Estimates for ideal, clean interfaces

ML-r²SCAN+rVV10 run on R-3c neodymium aluminate (10-14)/P2/c Lu2WO6(001) stack finished: ideal work of separation = 2.64 J/m²
ML-r²SCAN+rVV10 run on P6/mmm CoSn(0001) on Pnnm PtGe2(101) finished: ideal work of separation = 2.9 J/m²
ML-r²SCAN+rVV10 run on I4/mcm Mo5Ge3(110)/Pnma Sr3GeO(100) stack (remark: this method failed a lab check: work of separation) finished: ideal work of separation = 1.46 J/m²
ML-r²SCAN+rVV10 run on Cmcm hafnium disilicide (001)/Pnma scandium aluminate (001) stack (remark: this method failed a lab check: work of separation) finished: ideal work of separation = 1.34 J/m²
ML-r²SCAN+rVV10 run on scandium(0001) on top of silica(101) (α-cristobalite structure) (remark: this method failed a lab check: a work of adhesion's change between two substrates) finished: ideal work of separation = 1.57 J/m²
ML-r²SCAN+rVV10 run on Pm-3m HfRu(110) on Fm-3m NaF(100) (remark: this method failed a lab check: work of separation) finished: ideal work of separation = 0.78 J/m²
ML-r²SCAN+rVV10 run on P4/mmm CoPt(001)/Fm-3m barium fluoride (110) stack (remark: this method failed a lab check: work of separation) finished: ideal work of separation = 0.5 J/m²
ML-r²SCAN+rVV10 run on Pm-3m TiRu(111)/P4mm lead titanate (100) stack (remark: this method failed a lab check: work of separation) finished: ideal work of separation = 2.7 J/m²
ML-r²SCAN+rVV10 run on R-3m Ca2Pt3O8(0001)/Fm-3m lithium oxide (111) stack finished: ideal work of separation = 1.21 J/m²
ML-r²SCAN+rVV10 run on I4/mmm BaO2(001) on P-3m1 MgO2H2(0001) finished: ideal work of separation = 0.46 J/m²
ML-r²SCAN+rVV10 run on P63/mmc PtSb(10-10) on I-42m Cu2CdSiTe4(001) (remark: this method failed a lab check: work of separation) finished: ideal work of separation = 0.61 J/m²
ML-r²SCAN+rVV10 run on Pnnm copper diselenide (101)/Fm-3m gold(100) stack finished: ideal work of separation = 1.25 J/m²